Q: What does ML-r2SCAN meta-GGA give for Ag6PdPt2 (C2/m, #12)?
A: The bulk modulus K is 143 GPa.

Q: What does ML-r2SCAN+rVV10 give for the Li3P11 (11-20) surface (R3, #146)?
A: The VBM depth below vacuum is 4.90 eV.

Task: estimate the ML-r2SCAN meta-GGA result for Ag3S8TiY3 (R-3m, #166).
Answer: electronic part of the relative permittivity at the r²SCAN level 7.81

Q: What does ML-r2SCAN+rVV10 give for O7STi2 (P2/c, #13)?
A: The conduction-band effective mass is 2.9 m₀.